Surrogate-model predictions

Task: estimate the surrogate r2SCAN result for As interstitial migration in 3C-SiC (q=+3).
Answer: migration barrier 3.45 eV

Q: What does estimated r2SCAN give for Ca interstitial migration in zircon-type ZrSiO4 (q=+2)?
A: The migration barrier is 0.22 eV.

Q: What does ML-predicted r2SCAN give for F migration by the interstitial mechanism in Ag in Fm-3m (fcc)?
A: The migration barrier is 0.31 eV.

Q: What does ML-r2SCAN give for Au migration by the interstitial mechanism in Ga2O3 in C2/m (β-phase, charge +3)?
A: The migration barrier is 1.12 eV.

Q: What does surrogate r2SCAN give for Ca interstitial migration in AlAs (q=+2)?
A: The migration barrier is 1.47 eV.

Q: What does ML-r2SCAN give for Ge interstitial migration in bixbyite In2O3 (q=+4)?
A: The migration barrier is 1.48 eV.

Task: estimate the surrogate r2SCAN result for Pd migration by the interstitial mechanism in Al2O3 in R-3c (corundum, charge +3).
Answer: migration barrier 3.28 eV

Q: What does surrogate r2SCAN give for Co interstitial migration in ordered crystalline ZnGaInO4 (q=+3)?
A: The migration barrier is 1.37 eV.

Q: What does surrogate HSE06 give for Si migration by the interstitial mechanism in ZrO2 in P21/c (monoclinic, charge +2)?
A: The migration barrier is 2.5 eV.

Q: What does surrogate r2SCAN give for Ni migration by the vacancy mechanism in Al in Fm-3m (fcc, on Al's site, paired with a vacancy of Al)?
A: The migration barrier is 0.93 eV.

Q: What does ML-estimated HSE06 give for Fe interstitial migration in bulk 2H-WSe2 (q=+2)?
A: The migration barrier is 0.85 eV.

Task: estimate the ML-predicted r2SCAN result for Sr migration by the vacancy mechanism in CaF2 in Fm-3m (fluorite-type, on Ca's site, paired with a vacancy of Ca, charge -2).
Answer: migration barrier 2.34 eV

Q: What does ML-predicted r2SCAN give for V_Ta-mediated Y_Ta diffusion in bcc Ta?
A: The migration barrier is 1.07 eV.

Task: estimate the surrogate r2SCAN result for V_Ti-mediated In_Ti diffusion in rock-salt TiC.
Answer: migration barrier 4.77 eV

Q: What does surrogate HSE06 give for F migration by the vacancy mechanism in Sc2O3 in Ia-3 (bixbyite, on O's site, paired with a vacancy of O, charge +1)?
A: The migration barrier is 2.3 eV.

Q: What does surrogate r2SCAN give for Mo interstitial migration in rutile TiO2 (q=+4)?
A: The migration barrier is 1.57 eV.

Task: estimate the surrogate r2SCAN result for Pd interstitial migration in rhombohedral YOF (q=+2).
Answer: migration barrier 2.01 eV